# Output of a DFT surrogate for known or invented materials (not simulated directly)

Q: What does ML-r2SCAN+rVV10 give for LuNaS2 (space group R-3m)?
A: The mean lattice thermal conductivity with one isotope of each element at 300 K by the Boltzmann equation in r2SCAN is 5 W/(m K).

Q: What does ML-r2SCAN+U give for CaF6Mn (space group R-3) (at 300 K)?
A: The isotopically pure lattice thermal conductivity is 1.6 W/(m K).

Task: estimate the ML-r2SCAN+U result for α-AlBO4Pb (at 300 K).
Answer: isotopically pure lattice thermal conductivity 6 W/(m K)

Task: estimate the ML-r2SCAN result for NbPb15Te24 (space group P1) (at 300 K).
Answer: isotopically pure lattice thermal conductivity 0.4 W/(m K)

Q: What does ML-r2SCAN give for Li6MnS4 (space group P42/nmc)?
A: The mean lattice thermal conductivity with one isotope of each element at 300 K by the Boltzmann equation in r2SCAN is 4 W/(m K).

Task: estimate the ML-r2SCAN result for C15H9NO4 (space group P-1) (at 300 K).
Answer: isotopically pure lattice thermal conductivity 1.8 W/(m K)

Task: estimate the ML-r2SCAN result for Cd3MgSe4 (space group Cc).
Answer: mean lattice thermal conductivity with one isotope of each element at 300 K by the Boltzmann equation in r2SCAN 4 W/(m K)

Q: What does ML-r2SCAN give for C4F2MgN8Sr4 (space group P2_1/c) (at 300 K)?
A: The isotopically pure lattice thermal conductivity is 1.7 W/(m K).

Q: What does ML-r2SCAN+U give for O5SnZn4 (space group Pmn2_1) (at 300 K)?
A: The isotopically pure lattice thermal conductivity is 9 W/(m K).

Task: estimate the ML-r2SCAN+U result for OTe (space group C2/c) (at 300 K).
Answer: isotopically pure lattice thermal conductivity 2.6 W/(m K)

Q: What does ML-r2SCAN+U give for CrH12O6Rb6S6Sb (space group R-3c) (at 300 K)?
A: The isotopically pure lattice thermal conductivity is 0.7 W/(m K).

Q: What does ML-r2SCAN+rVV10 give for SSb2Te2 (space group R-3m)?
A: The mean lattice thermal conductivity with one isotope of each element at 300 K by the Boltzmann equation in r2SCAN is 1.7 W/(m K).